Neither calculated nor measured, every value below is a machine-learned model's estimate of what the named method would find. Some random noise has been added.

Within surrogate HSE06, the pairing energy (positive = bound) for neutral defects for Cl_Si–W_Si in diamond cubic Si (Fd-3m) comes to about 2.49 eV.
The surrogate HSE06 prediction for the E_bind (energy released on pairing) for neutral defects of a C–Cr defect pair (C_i–Cr_i) in zinc-blende SiGe (alloy in an ordered configuration) is 2.00 eV.
We report the surrogate HSE06 E_bind (positive means attraction) for neutral pair from neutral constituents for interstitial Co next to interstitial Ti in diamond cubic Si (Fd-3m) as about 1.2 eV.
The pairing energy for neutral defects (positive means attraction) obtained with surrogate HSE06 for the complex formed by strontium substituting for silicon and zirconium substituting for germanium in zinc-blende SiGe (modeled as an ordered alloy) is about 2.58 eV.
In the surrogate HSE06 description of the vacancy–Nb complex (V_{Ge}–Nbᵢ) in zinc-blende Si₀.₅Ge₀.₅ (#216, atomically ordered alloy), the pairing energy (isolated defects minus complex) for neutral pair from neutral constituents is 2.3 eV.
Estimated binding energy of the complex (positive if bound) for neutral pair from neutral constituents for Cr in an interstitial position neighboring Hf in an interstitial position in zinc-blende SiGe (F-43m, No. 216, ordered alloy structure) (surrogate HSE06): 1.23 eV.
Modelling germanium containing an interstitial O atom attached to a vacancy decorated with three Sb on adjacent substitutional sites with surrogate HSE06, one finds that the trapping energy (energy released when the neutral cluster binds one more neutral interstitial) is 1.3 eV.
